Formula & Functional & Remark & Unrelaxed W_sep [J/m^2] \\
\hline
Mn3Zr on amorphous ZrO2 with 4.5 O/nm² between them & ML-DFT (r2SCAN) & a learned potential made the glass & 3.66 \\
crystalline Nb3HfC4 on amorphous Al2O3 with 2 O/nm² between them & ML-DFT (r2SCAN) & a learned potential made the glass & 2.76 \\
HfO2 covered by AuHf & ML-DFT (r2SCAN) & a learned potential made the glass & 3.30 \\
Mg3Sb on amorphous HfSiO4 & ML-DFT (r2SCAN) & a learned potential made the glass & 1.47 \\
Al2O3 covered by Nb3Ta, interfacial oxygen 7 nm⁻² & ML-DFT (r2SCAN) & a learned potential made the glass & 2.19 \\
ZrO2 covered by crystalline W3LaN4 & ML-DFT (r2SCAN) & a learned potential made the glass & 2.20 \\
HfO2 covered by Ti3Hf, interfacial oxygen 7 nm⁻² & ML-DFT (r2SCAN) & a learned potential made the glass & 3.35 \\
ZrO2 covered by crystalline TiZrC2, interfacial oxygen 4.5 nm⁻² & ML-DFT (r2SCAN) & a learned potential made the glass & 4.19 \\
TlMg on amorphous ZrO2 & ML-DFT (r2SCAN) & a learned potential made the glass & 1.64 \\
Al2O3 covered by SbTa & ML-DFT (r2SCAN) & a learned potential made the glass & 0.24 \\
HfO2 covered by TaPt & ML-DFT (r2SCAN) & a learned potential made the glass & 3.06 \\
largely disordered Fe3Sc on amorphous HfO2 & ML-DFT (r2SCAN) & a learned potential made the glass & 3.74 \\
Al2O3 covered by crystalline SiWC2 & ML-DFT (r2SCAN) & a learned potential made the glass & 1.30 \\
HfO2 covered by crystalline Mo3Pt & ML-DFT (r2SCAN) & a learned potential made the glass & 2.82 \\
Lu3Pt on amorphous HfSiO4 & ML-DFT (r2SCAN) & a learned potential made the glass & 2.94 \\
SiO2 covered by largely disordered Tl3Hf & ML-DFT (r2SCAN) & a learned potential made the glass & 0.48 \\